Properties predicted by machine learning for possibly hypothetical materials:

According to ML-HSE06, Ag2ZrSe2S (space group Cmc2_1, #36) has an estimated VBM–CBM gap of 1.76 eV.
According to ML-HSE06, Cs2AgIn3F12 (space group C2/c, #15) has an estimated VBM–CBM gap of 3.67 eV.
At the ML-HSE06 level, Sm3Fe5O12 (space group R3, #146) (remark: 4f levels left out) shows an estimated VBM–CBM gap of 3.19 eV.
At the ML-HSE06 level, RbBiU2O8 (space group P-3, #147) shows an estimated VBM–CBM gap of 3.19 eV.
At the ML-HSE06 level, PdV2O4 (space group Imm2, #44) shows an estimated VBM–CBM gap of 0.20 eV.
At the ML-HSE06 level, ordered Hf0.5Ti0.5IrAs (space group Pm, #6) shows an estimated VBM–CBM gap of 1.03 eV.
At the ML-HSE06 level, MgZr2Al2 (space group P-6m2, #187) shows an estimated VBM–CBM gap of 0.00 eV.
According to ML-HSE06, Hg2Ca2OF6 (space group Fd-3m, #227) has an estimated VBM–CBM gap of 2.79 eV.
At the ML-HSE06 level, TlGd9O14 (space group R3m) shows an estimated VBM–CBM gap of 3.53 eV.
At the ML-HSE06 level, RbReCl4 (space group Cmcm) shows an estimated VBM–CBM gap of 1.61 eV.
At the ML-HSE06 level, TlCrO3 (space group Pm-3m) shows an estimated VBM–CBM gap of 0.72 eV.
According to ML-HSE06, RaOs(PO4)2 (space group C2/c) has an estimated VBM–CBM gap of 2.06 eV.
At the ML-HSE06 level, C10H12ZnN4O4 (space group P-1, #2) shows an estimated VBM–CBM gap of 4.76 eV.
According to ML-GW (G0W0 from r2SCAN), ZnAl2SnAs4 (space group I-42m, #121) has an estimated VBM–CBM gap of 1.81 eV.
At the ML-HSE06 level, digallium pentatelluride (space group C2/c, #15) shows an estimated VBM–CBM gap of 1.26 eV.
At the ML-HSE06 level, Li2SrO2 (space group P-3m1, #164) shows an estimated VBM–CBM gap of 5.76 eV.
According to ML-HSE06, C14H13N2O6V (space group P-1, #2) has an estimated VBM–CBM gap of 3.28 eV.
At the ML-DD-r2SCANH with spin-orbit coupling level, Sr2TiNb2O8 (space group P1, #1) shows an estimated VBM–CBM gap of 1.03 eV.
According to ML-HSE06, Rb2CaMgBi2 (space group P-4m2) has an estimated VBM–CBM gap of 1.12 eV.
According to ML-HSE06, Na3MoSi3B9 (space group R-3m, #166) has an estimated VBM–CBM gap of 1.14 eV.
According to ML-HSE06, MnVF4 (space group Cmmm, #65) has an estimated VBM–CBM gap of 3.18 eV.
At the ML-HSE06 level, ordered RbHg0.5Mg0.5Cl3 (space group I4/m, #87) shows an estimated VBM–CBM gap of 3.17 eV.
According to ML-HSE06, LiCuNi2V2O8 (space group C2/m, #12) has an estimated VBM–CBM gap of 2.33 eV.
According to ML-HSE06, YbSn12Ge2AsO32 (space group Fmmm, #69) has an estimated VBM–CBM gap of 2.97 eV.
At the ML-evGW0 level, Rb5AlS4 (space group Immm) shows an estimated VBM–CBM gap of 4.45 eV.
At the ML-HSE06 level, K2NpI5Br (space group I4mm) shows an estimated VBM–CBM gap of 2.24 eV.
At the ML-HSEsol level, Sm6MgGe2S14 (space group P3) (remark: 4f levels left out) shows an estimated VBM–CBM gap of 2.84 eV.
At the ML-HSE06 level, Ca(SCN)2·2H2O (space group Pnma, #62) shows an estimated VBM–CBM gap of 5.21 eV.
According to ML-HSE06, ordered Sc0.25Ga0.75N (space group Pmn2_1, #31) has an estimated VBM–CBM gap of 3.70 eV.
At the ML-HSE06 level, NaSr3CoO6 (space group R-3c, #167) shows an estimated VBM–CBM gap of 1.81 eV.
According to ML-HSE06, MgInAsTe (space group P3m1) has an estimated VBM–CBM gap of 1.17 eV.
At the ML-HSE06 level, K4Rb2AgAs (space group P-6m2, #187) shows an estimated VBM–CBM gap of 0.00 eV.